Ta(110) deposited on X2 oxyorthosilicate-structured Y2SiO5(−111) | ML-r2SCAN+rVV10 (remark: this method failed a lab check) | work of separation: 1.61 J/m2
Cu3Au(111) on Al-ended V2AlC(0001) (211 MAX structure) | ML-r2SCAN+rVV10 (remark: this method failed a lab check) | work of separation: 3.22 J/m2
TiN(001) on WO3(010) (monoclinic tungsten trioxide structure) | ML-r2SCAN+rVV10 (remark: this method failed a lab check) | work of separation: 1.32 J/m2
Ni(001) on Hf-ended HfB2(0001) (aluminium diboride structure) | ML-r2SCAN+rVV10 (remark: this method failed a lab check) | work of separation: 5.51 J/m2
Pb(001) deposited on GeO2(110) (rutile type) | ML-r2SCAN+rVV10 (remark: this method failed a lab check) | work of separation: 0.84 J/m2
Au(111) deposited on CuAl2-structured W2B(101) | ML-r2SCAN+rVV10 (remark: this method failed a lab check) | work of separation: 3.47 J/m2
Re(0001) deposited on B-terminated aluminium diboride-structured VB2(0001) | ML-r2SCAN+rVV10 (remark: this method failed a lab check) | work of separation: 5.10 J/m2
Nb(110) deposited on rock salt-structured HfC(110) | ML-r2SCAN+rVV10 (remark: this method failed a lab check) | work of separation: 4.95 J/m2
Rh(111) deposited on ThH2-structured Pt2Si(101) | ML-r2SCAN+rVV10 (remark: this method failed a lab check) | work of separation: 3.37 J/m2
CuZn(110) deposited on TaN-terminated ε-Fe2N-structured Ta2N(11−21) | ML-r2SCAN+rVV10 (remark: this method failed a lab check) | work of separation: 3.13 J/m2
Ga(010) on WSi2(110) (molybdenum disilicide structure) | ML-r2SCAN+rVV10 (remark: this method failed a lab check) | work of separation: 2.39 J/m2
Ir(111) deposited on matlockite-structured LaOBr(001) | ML-r2SCAN+rVV10 (remark: this method failed a lab check) | work of separation: 0.44 J/m2